Estimates, from a fitted model

Columns: ML-estimated electron affinity [electron-volts]; ML-estimated Young's modulus [GPa]; ML-estimated Debye characteristic temperature [kelvin]; ML-estimated formation enthalpy [eV/atom]
Cs₃Rb₄Zn₂Br₁₁ | 1.47 15.4 121 -1.84
SnH₆C₆Br₃N₉ | 3.38 15.2 201 0.08
Gd₆Si₂S₁₃ | 3.71 85 288 -1.94
ZnCdTeS5 | 3.91 44.1 227 -0.40
NaTl₂Sb (space group Fm3̄m, No. 225) | 3.31 25.7 119 -0.22
BaAg₄SnGeSe₇ | 4.40 38.2 169 -0.59
RbLi₂Sb | 1.89 30.2 222 -0.62
CoH₁₂Ag₂C₄P₈ | 3.32 21.7 243 0.00
Ar₀.₇₅In₀.₂₅ | 2.61 12.1 116 -0.15
H₆PtCBr₃N | 3.84 15.9 168 -0.39
Zr₃Cl₄ | 3.41 57 260 -1.72
SrSe₀.₉₅S₀.₀₅ | 2.05 72 262 -2.34
P₁.₃N₀.₇O₃ | 2.87 53 405 -1.85
Rb₂Cd₃Si₂S₈ | 2.96 36.8 216 -1.05
GeH₅CI₃N₂ | 3.87 14.5 156 -0.29
Ba₅Ti₂Te₃S₆ | 3.27 52 214 -1.98
I3N | 4.19 13.7 102 0.35
CuAsS₂ | 3.78 74 303 -0.27
Br3H6NOSn | 3.09 18.0 177 -0.69
EuS₂Hg | 3.63 51 177 -1.38
NCl | 3.36 8.8 143 0.16
Ir₀.₆₇Se₁.₉₆S₀.₀₄ | 4.61 136 268 -0.39
Cs₃Cd₃AuCl₁₂ | 4.76 20.2 144 -1.47
Na₁₀Ta₃F₂₅ | 2.17 52 327 -3.27